Rough figures, taken from calculations and perturbed at random

monoclinic HfO2 in P21/c, Lu_Hf-Nb_Hf complex by approximate HSE06 → fixed-charge binding energy for Lu_Hf(-1) + Nb_Hf(+1) → Lu_Hf–Nb_Hf(0) 0.49 eV